Compound; Symmetry; Case; Method; Remark; Result
amorphous SiO2/HfO2 with a mixed-oxide dipole layer (75% Ta, 25% Nd); -; -; ML-DFT-r2SCAN; "a learned potential made the glass; this method failed a lab check; the HfO2 is largely crystalline"; threshold shift -0.223 V
Er2TiO5; Pnma; at 300 K; ML-DFT-r2SCAN; -; isotopically pure lattice thermal conductivity 7.7 W/(m K)
(In2O3)0.577(Ga2O3)0.225(WO3)0.198 glass; -; -; ML-DFT-r2SCAN; a learned potential made the glass; static dielectric constant 15.7
Tc dissolved in Cu at 850 K; -; -; ML-DFT-r2SCAN; -; free energy of segregation to grain boundaries -0.29 eV
Si32Se51S17 glass (at.%); -; -; ML-r2SCAN+D3; a learned potential made the glass; formation energy -0.43 eV/atom
amorphous NbLaO4 on GaN; -; -; ML-r2SCAN with hybrid band edges; "a learned potential made the glass; this method failed a lab check"; electron barrier 1.38 eV
Ag2CoF7; C2/c, #15; -; ML-DFT-r2SCAN; without LO-TO splitting; highest zone-center phonon 567 cm⁻¹
Sr2Ru3O12; I4_1/a, #88; -; ML-DFT-r2SCAN; -; predicted band gap 0.00 eV
Li3TaNb2Ga6; P-3m1, #164; (10-12)-oriented surface; ML-DFT-PBEsol; -; surface energy 1.45 J/m²
RuPS; P21/c; interstitial H; ML-DD-RSH-CAM; further charges may be stable; transition level above valence band (+1/0) 0.78 eV
Ga14Ge13As36Te19S18 glass (at.%); -; -; ML-r2SCAN+D3; a learned potential made the glass; formation energy -0.13 eV/atom
Sn on InP(110); -; -; ML-DFT-r2SCAN; -; interface energy 0.44 J/m²
SrGaO(BO3); Ccc2; (010) surface; ML-DFT-r2SCAN; -; ionization energy 5.90 eV
MgPtS2Cl2; P-3m1, #164; (10-16)-oriented surface; ML-r2SCAN+rVV10; -; surface energy 0.55 J/m²
Si20Te6Se74 glass (at.%); -; -; ML-r2SCAN+rVV10; a learned potential made the glass; Young's modulus 12.0 GPa
LiCa2YSe4; P2/m, #10; -; ML-r2SCAN+rVV10; -; electron effective mass 0.44 electron masses
Eu2CuAl4Si2; I4/mmm; -; ML-DFT-r2SCAN; -; bulk modulus 73 GPa
MgSc2O4; Fd-3m, #227; -; ML-DFT-r2SCAN; without LO-TO splitting; highest zone-center phonon 642 cm⁻¹
CaYAl3O7; P2_1, #4; -; ML-DFT-r2SCAN; -; hole mass 6.1 m_e
Cs6Zn6Te4S5; C2, #5; S_{Zn}, defect formation energy minimized over growth conditions; ML-r2SCAN+rVV10 with HSE06 band edges; further charges may be stable; formation energy with Fermi level in mid gap 1.72 eV
Cs2Au2Sn; I-42d; -; ML-r2SCAN, quasi-harmonic to first order; -; mean linear thermal expansion at 300 K by r2SCAN 25.8 10⁻⁶/K
P34Se66 glass (at.%); -; -; ML-r2SCAN with HSE06's shift; "a learned potential made the glass; this method failed a lab check"; predicted Tauc gap 1.73 eV
TiN contact to 3C-SiC (110); -; -; ML-DFT-r2SCAN; -; interface energy 2.57 J/m²
Ge6Te43Se51 glass (at.%); -; -; ML-r2SCAN+rVV10; a learned potential made the glass; Young's modulus 16.4 GPa